Surrogate-model predictions

Calculations on Va_{Zn}-mediated In_{Zn} diffusion in wurtzite zinc oxide (q = -1) with surrogate r2SCAN yield a migration barrier of 1.18 eV.
Calculations on interstitial lutetium (Lu_{i}) diffusion in zincblende boron arsenide (q = +3) with estimated r2SCAN yield a migration barrier of 2.46 eV.